- La3BiO7 [Cmcm, #63]: ML-r²SCAN lattice contribution to the thermal conductivity at 300 K (directional average, single isotope per element, r2SCAN + BTE) 2.9 W/m·K
- NaYSnSe3 [P-6m2]: ML-r2SCAN+rVV10 ΔE_f -1.4 eV atom⁻¹
- NaGaGeTe4 [P-1, #2]: ML-r2SCAN+rVV10 electron effective mass m* 0.5 m_e
- α-FeSi2 on 3C-SiC(001): ML-r²SCAN interface energy 2.0 J/m2
- Tl(0001)/YVO4(110) interface: ML-r2SCAN+rVV10 (remark: this method failed a lab check) work of separation 0.4 J/m2
- melt-quenched amorphous Hf0.51Y0.32Al0.17O0.69N0.71: ML-r2SCAN+rVV10 (remark: a learned potential made the glass) formation energy per atom (E_form) -2.6 eV atom⁻¹
- melt-quenched amorphous Si0.71B0.21Y0.08O0.32N1.02: ML-r2SCAN+rVV10 (remark: a learned potential made the glass) formation energy per atom (E_form) -1.5 eV atom⁻¹
- CaCoScTe3 [P21/m, #11]: ML-r2SCAN+rVV10 electron effective mass m* 1.0 m_e